Estimated by a model fitted to DFT

| crystal | symmetry | system | functional | migration barrier [eV] |
|---|---|---|---|---|
| monoclinic ZrO2 | P21/c | V_O-mediated Se_O diffusion, monoclinic, charge state +2 | estimated r2SCAN | 2.49 |